Cu$_2$ZnSiS$_2$Se$_2$(010) [Fmm2], from the bulk band edges / ML-HSE06 / ionization potential (IP) 6.00 eV
germanium(IV) sulfide [P2$_1$/c], Al$_\text{Ge}$ / ML-r2SCAN+rVV10 with HSE06 band edges (remark: further charges may be stable) / (0/-1) acceptor level above the valence band 0.95 eV
NdPdBi (110) on top of CaCd$_2$As$_2$ (0001) / ML-r2SCAN+rVV10 with HSE06 band edges (remark: 4f levels left out) / E$_v$(NdPdBi) - E$_v$(CaCd$_2$As$_2$) 0.66 eV
GeN$_2$ [Pa$\bar{3}$], vanadium on the germanium site / an ML model of the study of a defect (r2SCAN, against HSE06's band edges) (remark: further charges may be stable) / E$_f$(defect) at E$_F$ = (E$_V$ + E$_C$)/2 for the most favorable chemical potentials 0.13 eV
Zr$_3$Mn$_3$Al$_6$Ge$_3$B$_{10}$ [P$\bar{4}$] / ML-r2SCAN / bare plasma frequency ω$_{pl}$ 1.99 eV
monolayer Bi2Se3 on Ta(111) / ML-r2SCAN+rVV10 / rigid work of separation 5.85 J/m²
amorphous Ge$_{30}$Se$_{36}$Te$_{34}$ / ML-r2SCAN with HSE06's shift (remark: a learned potential made the glass; this method failed a lab check) / estimated Tauc bandgap E$_g$ 0.89 eV
Ni$_2$TeO$_4$(001) [P$\bar{1}$], from the bulk band edges / ML-HSE06 / ionization potential (IP) 5.76 eV
V6PtGa [Pm-3] / ML-r2SCAN / estimated electronic band gap 0.00 eV
fcc copper, dilute Zn dopant / ML-r2SCAN / heat of solution with respect to the pure elemental solute -0.26 eV
AlN (000$\bar{1}$) covered by Hf$_5$Ga$_3$ / ML-r2SCAN with HSE06 band edges (remark: this method failed a lab check) / n-SBH 2.36 eV
YCu$_5$ (0001)/Sb$_2$Te$_2$Se (0001) interface / ML-r2SCAN+rVV10 (remark: this method failed a lab check) / interface separation energy 1.33 J/m²
LiMoSe$_2$ [P6$_3$/mmc], temperature: 300 / ML-r2SCAN+rVV10 / directionally averaged lattice thermal conductivity κ$_l$ at 300 K for a monoisotopic composition (Peierls–Boltzmann equation, r2SCAN) 7.4 W/m·K
AlSnSbSe [R3m] / ML-r2SCAN+rVV10 / estimated electronic band gap 0.09 eV
Ba$_3$P$_4$ (010) on top of WSe$_2$ (0001) / ML-r2SCAN+rVV10 with HSE06 band edges / E$_v$(Ba$_3$P$_4$) - E$_v$(WSe$_2$) 0.76 eV
CaP$_4$O$_{11}$ [P2$_1$/c] / ML-r2SCAN / directionally averaged lattice thermal conductivity κ$_l$ at 300 K for a monoisotopic composition (Peierls–Boltzmann equation, r2SCAN) 1.21 W/m·K